Properties predicted by machine learning for known or invented materials (not simulated directly):

Formula; Space group; Method; Effective hole mass [mₑ]
C7H12ClNO6; P-1; ML-r²SCAN+rVV10; 9.5
C19H14BrNO5; P21; ML-r²SCAN+rVV10; 10.8